According to ML-r2SCAN, the Ir–Y antisite pair in Sr11Y3Ir4 (Fm-3m, No. 225) (charge: 0) has an energy to exchange two nearby atoms of 3.24 eV.